Estimated by a model fitted to DFT

Calculations on Fm-3m Ag(100) on Pnma Mg2SiO4(101) with ML-predicted r2SCAN+rVV10 (remark: this method failed a lab check: work of separation) yield a work of separation of 0.99 J/m².

Calculations on P42/mnm IrO2(110) on Pnnm NiSb2(101) with ML-predicted r2SCAN+rVV10 yield a work of separation of 1.91 J/m².

Calculations on C2/m CuAl(10-1) on P4/mmm CuAu(110) with ML-predicted r2SCAN+rVV10 yield a work of separation of 2.93 J/m².

Calculations on Ga(010) bonded to rock salt-structured VC(001) with ML-predicted r2SCAN+rVV10 (remark: this method has passed no lab check, and failed one on pairs that react) yield a work of separation of 1.54 J/m².

Calculations on hexagonal C(0001) on cubic HfN(100) with ML-predicted r2SCAN+rVV10 yield a work of separation of 0.79 J/m².

Calculations on cubic Cu15Si4(100) on cubic ZrRu(100) with ML-predicted r2SCAN+rVV10 yield a work of separation of 3.98 J/m².

With ML-predicted r2SCAN+rVV10, we obtain for Re(0001) bonded to scheelite-structured BaWO4(101) (remark: this method failed a lab check: a work of adhesion's change between two substrates) a work of separation of 0.6 J/m².

With ML-predicted r2SCAN+rVV10, we obtain for cubic PrHg(110) on orthorhombic Cr3C(011) a work of separation of 3.07 J/m².

With ML-predicted r2SCAN+rVV10, we obtain for orthorhombic SrZnO2(001) on orthorhombic Ca3SiO(110) a work of separation of 1.38 J/m².

Calculations on cubic Fe(100) on cubic ThRh3(100) with ML-predicted r2SCAN+rVV10 yield a work of separation of 5.47 J/m².

With ML-predicted r2SCAN+rVV10, we obtain for hexagonal Ru(10-11) on trigonal MgBe2N2(0001) (remark: this method failed a lab check: work of separation) a work of separation of 2.06 J/m².

Calculations on I-42d CuGaS2(101) on F-43m ZnSe(110) with ML-predicted r2SCAN+rVV10 yield a work of separation of 0.64 J/m².

With ML-predicted r2SCAN+rVV10, we obtain for cubic InSb(110) on tetragonal HfGeO4(112) a work of separation of 0.73 J/m².

Calculations on F-43m NdPdBi(110) on R-3m NaHoS2(10-14) with ML-predicted r2SCAN+rVV10 yield a work of separation of 0.89 J/m².

Calculations on rhombohedral Ti2O3(11-20) on cubic TiC(100) with ML-predicted r2SCAN+rVV10 yield a work of separation of 2.64 J/m².

Calculations on tetragonal NbP(001) on cubic InSb(110) with ML-predicted r2SCAN+rVV10 (remark: this method failed a lab check: work of separation) yield a work of separation of 2.4 J/m².

With ML-predicted r2SCAN+rVV10, we obtain for cubic NbRh3(111) on cubic ZnS(110) (remark: this method failed a lab check: work of separation) a work of separation of 1.89 J/m².

Calculations on cubic ThRh3(111) on cubic NiSi2(111) with ML-predicted r2SCAN+rVV10 yield a work of separation of 3.64 J/m².

Calculations on tetragonal TiAl3(001) on monoclinic Ta2Te3(20-1) with ML-predicted r2SCAN+rVV10 yield a work of separation of 1.14 J/m².

With ML-predicted r2SCAN+rVV10, we obtain for trigonal Co2AlSi2(0001) on tetragonal Mo2N(101) a work of separation of 4.51 J/m².

With ML-predicted r2SCAN+rVV10, we obtain for monoclinic PbTi3O7(001) on rhombohedral RbErO2(10-14) a work of separation of 1.64 J/m².

With ML-predicted r2SCAN+rVV10, we obtain for Pm-3m BaNbO3(110) on Pnma ScAlO3(001) (remark: this method failed a lab check: work of separation) a work of separation of 1.87 J/m².

With ML-predicted r2SCAN+rVV10, we obtain for hexagonal BN(0001) on cubic SnTe(100) a work of separation of 0.32 J/m².

Calculations on orthorhombic BiNbO4(110) on hexagonal ZnO(10-10) with ML-predicted r2SCAN+rVV10 yield a work of separation of 0.92 J/m².